SbB$_{3}$Se$_{6}$ in #2 was studied in ML-r2SCAN+rVV10, where its effective mass of holes equals 1.25 m_0.